Estimates, from a fitted model

ML-estimated volume per atom [Å^3]:
Eu4Se3N2 22.7
KSn6H8O4N 16.31
C2SO2 14.90
PrKTe3Cd 35.4
CoAs12P4S12Br 26.6
SrNb3Pr7Zn5O24 12.98
Ba7Nd6Zn3PtO21 15.69
Li0.94Cu0.06HS 15.08